Compound, Functional, Ev(ZnSnP2) - Ev(Li3N) [eV]
ZnSnP2(110) on a Li3N(10-10) substrate, ML-r2SCAN+rVV10 with HSE06 band edges, 0.04